crystal  space group  case  functional  remark  result
orthorhombic RuSb2(010) on top of cubic K3AuO(110)  -  -  ML-r²SCAN+rVV10  this method failed a lab check  work of separation 0.45 J/m²
Au(110) contact to SnO monolayer  -  -  ML-r²SCAN+rVV10  -  unrelaxed work of separation 1.25 J/m²
FeWO4  I41md  -  ML-HSE06  -  electronic permittivity 5.76
strontium orthotitanate  Cmce  migration of the Sr vacancy, ion charge: 2, path: the easiest  ML-HSE06 on a learned potential's paths  -  migration barrier 1.49 eV
amorphous 93SiO2-7HfO2 (mol%)  -  -  ML-r²SCAN+rVV10  a learned potential made the glass  density 2.59 g/cm³
Ge(100)–K interface  -  -  ML-r²SCAN with HSE06 band edges  this method failed a lab check  electron barrier 0.68 eV
CeNaO2  P21/c  -  ML-r²SCAN+U and HSE06  -  static permittivity 16.9
(100) Co2EuAs2 surface  I4/mmm  -  ML-r2SCAN  -  surface energy 1.02 J/m²
amorphous Hf0.65Sc0.19Sr0.16O1.313N0.288  -  -  ML-r²SCAN with HSE06's shift  a learned potential made the glass; this method failed a lab check  estimated Tauc gap 3.99 eV
Ni3BaSe4  Pc  -  ML-HSE06  -  estimated band gap 0.92 eV
Mg4CdSe5  R3m  (01-12) surface  ML-r²SCAN+rVV10  -  ionization potential 6.21 eV
LuTa4Ga5  P4/mmm  -  ML-r2SCAN  -  estimated band gap 0.00 eV
ordered Al0.5Ga0.5  Pm-3m  pair of Ga_Al and Al_Ga antisite defects, charge: 0  ML-r2SCAN  -  energy to exchange two nearby atoms 0.21 eV
(100) TiPbTl2Se4 surface  C2/c  -  ML-r2SCAN  -  ionization potential 4.63 eV
Ca16PdSi7O32  Cm  -  ML-r2SCAN  -  hole mass 14.4 m_e
amorphous 61HfO2-32.1SiO2-7Ta2O5 (mol%)  -  -  ML-r2SCAN  a learned potential made the glass  static dielectric constant 12.5
Cl4Rh3In  I4/mmm  -  ML-r2SCAN  -  shear modulus 13.9 GPa
PtRuSb2  Cm  -  ML-r2SCAN  -  estimated band gap 0.00 eV
PtPb4 on F-terminated diamond(111)  -  -  ML-r²SCAN with HSE06 band edges  this method failed a lab check  electron barrier 0.73 eV
(001) ZnMgGe surface  Pnma  -  an ML model of the study of adsorption in HSE06 (starting from r²SCAN's structures)  -  adsorption energy of H by HSE06 -0.02 eV
Ni3Ga2Al  P4/mmm  Ni and Al on each other's sites, charge: 0  ML-r2SCAN  -  energy to exchange two nearby atoms 1.10 eV
(310) Pr2C2H surface  C2/m  -  ML-r2SCAN  -  surface energy 0.89 J/m²
LiB7Sb7P7  F-43m  -  ML-r2SCAN  without LO-TO splitting  top optical phonon 726 cm⁻¹
Tl(0001) contact to WS2 monolayer  -  -  ML-r²SCAN+rVV10  -  unrelaxed work of separation 0.44 J/m²
HfLiAsO4  Pnma  -  ML-HSE06  -  estimated band gap 4.72 eV
Al2Pd2AuLi3Ge8N16  P1  -  ML-r2SCAN  -  electronic permittivity by r2SCAN 6.61
BiSbSe3  Pnma  pair of Bi_Sb and Sb_Bi antisite defects, charge: 0  ML-r²SCAN+rVV10  -  energy to exchange two nearby atoms 0.05 eV
CuCN2H3 in bilayer form  -  -  ML-r²SCAN+rVV10  this method failed a lab check  work of separation 0.352 J/m²
LaxBi1−xScO3 (x = 0.5)/NaSbO3 heterojunction, coherently strained to (001)-oriented NdGaO3  -  -  an ML model of a dielectric-dependent hybrid+SOC  this method failed a lab check  hole barrier from the first layer into the second 1.84 eV
(100) CdSr surface  Pm-3m  -  ML-r2SCAN  -  work function 3.32 eV
amorphous Al0.5Hf0.5O1.07N0.46 on GaN  -  -  ML-r²SCAN with hybrid band edges  a learned potential made the glass; this method failed a lab check  electron barrier 1.51 eV
amorphous Fe56P16Ta21B7  -  -  ML-r2SCAN  a learned potential made the glass  formation energy -0.13 eV/atom